These calculated values have been blurred a little, so none is exact

We ran approximate hybrid DFT (HSE06) on C on O's site next to W on Hf's site in monoclinic HfO2 in P21/c (remark: the host may rearrange around C_O–W_Hf(+7); C_O–W_Hf(+7) may not be converged; C_O–W_Hf can rearrange into a lower defect) and found that its binding energy (positive if they attract) (C_O(+5) + W_Hf(+2) → C_O–W_Hf(+7)) is -0.7 eV.